Machine-learning estimates, not calculations

Crystal; Space group; System; Theory; Remark; Result
monoclinic ZrO2; -; Re_Zr-Si_Zr pair; ML-HSE06; -; binding energy (attraction positive) for Re_Zr(+3) + Si_Zr(+1) → Re_Zr–Si_Zr(+4) 0.09 eV
monoclinic HfO2; P21/c; nearest-neighbour pair of the Mn interstitial and W at a site normally held by Hf; ML-estimated HSE06; shallow levels aren't counted; ε(0/-1) referenced to the valence band edge 4.28 eV
corundum (Al2O3); -; complex of substitutional Sb on the Al sublattice and a Cu_i interstitial; ML-predicted HSE06; -; fixed-charge binding energy (q = +4) -1.57 eV
wurtzite GaN; -; interstitial Zr, q = +4; ML-predicted HSE06; -; hopping barrier for long-range diffusion 1.71 eV
4H-SiC; P63mc; Cl occupying one C site and O at a site normally held by C side by side; surrogate HSE06; -; binding energy (positive if they attract) (Cl_C(+1) + O_C(+1) → Cl_C–O_C(+2)) 1.03 eV
hafnon, HfSiO4; -; first-neighbour pair formed by one Ni atom in an interstitial position and a single Mg atom replacing Si; ML-HSE06; shallow levels aren't counted; +2/+1 level below the conduction band minimum 6.36 eV
wurtzite AlN; P63mc; nearest-neighbor pair of a H atom at an interstitial site and Te at a N site; ML-predicted HSE06; shallow levels aren't counted; (+2/0) level measured from the valence band maximum 2.67 eV
silicon; -; first-neighbour pair formed by a single Au atom replacing Si and the Sn-on-Si substitution; ML-predicted HSE06; -; charge-neutral pair binding energy 0.22 eV
crystalline InGaZnO4, with Ga and Zn ordered in rows; -; Ag on In's site next to Ge on Zn's site; estimated HSE06; -; complex binding energy, Ag_In(0) + Ge_Zn(+2) → Ag_In–Ge_Zn(+2) 0.17 eV
alpha-quartz SiO2; -; complex of Li on the Si sublattice and a single P atom replacing Si at nearest-neighbour separation; surrogate HSE06; shallow levels aren't counted; location of ε(+1/0) above the valence band edge 1.4 eV
Hf0.5Zr0.5O2 in hafnia's polar orthorhombic form, with Hf and Zr in alternate (001) planes; -; Sr occupying one Hf site immediately neighbouring Ag at a site normally held by Hf; ML-predicted HSE06; shallow levels aren't counted; -3/-4 thermodynamic level (from VBM) 2.11 eV
cubic Sc2O3; Ia-3; Ta in place of one Sc atom paired with Te replacing an O atom; surrogate HSE06; -; binding energy for Ta_Sc(+2) + Te_O(+4) → Ta_Sc–Te_O(+6) -1.44 eV